At the ML-r²SCAN and r²SCAN+rVV10 level, HfBa2Te2S2 in I4/mmm shows a static dielectric constant of 23.8.
According to ML-r2SCAN, RbYB4H16 in C2221 has an electronic permittivity of 2.33.
According to ML-r²SCAN+rVV10, P63/mmc Ti(0001) on R-3m SrCN2(11-20) (remark: this method failed a lab check) has a work of separation of 1.55 J/m².
At the ML-HSE06 level, tellurium trioxide (TeO3) in Ama2 shows a predicted band gap of 2.75 eV.
At the ML-r2SCAN level, the (001) surface of Hf2GaSi in Amm2 shows a surface energy of 1.96 J/m².
At the ML-r²SCAN+rVV10 level, ZrSiTe/single-layer ZrS2 shows a unrelaxed work of separation of 0.26 J/m².
At the ML-HSE06 level, a S_{i} center in gold(III) sulfide (Au2S3) in Fdd2 (remark: further charges may be stable) shows a transition level above valence band (+1/0) of 0.35 eV.
According to ML-r²SCAN+rVV10, Cu(100)/single-layer WSSe (Se side down) has a unrelaxed work of separation of 0.83 J/m².
At the ML-r²SCAN+rVV10 level, a cubic ErMg(110)/cubic SrS(100) junction, fit 2 (remark: this method failed a lab check) shows a work of separation of 0.71 J/m².
At the ML model of the study of a defect (r²SCAN+rVV10, against HSE06's band edges) level, a H_{i} center in Al2InSb3 in Cc (remark: further charges may be stable) shows a defect's formation energy in mid-gap, under the growth that favours it of 1.59 eV.
At the ML-r²SCAN+rVV10 level, Cu(111) on TiO2(101) (anatase structure) (remark: this method failed a lab check) shows a work of separation of 0.79 J/m².
According to ML-r2SCAN, the (110) surface of PbSm2ZrO7 in P2/c (remark: 4f levels left out) has an ionization potential of 6.00 eV.
According to ML-r²SCANh, SnInAgS4 in I-4 has a static dielectric constant of 8.5.
According to ML-r2SCAN, the Rb4NaBPt2O6 (100) surface in P-1 has a surface energy of 0.31 J/m².
At the ML-r²SCAN+rVV10 level, Ga9In3ScAs3S20 in R32 shows a predicted band gap of 1.86 eV.
According to ML-r²SCAN+rVV10, Bi2O5Te in C2 has a shear modulus of 26.6 GPa.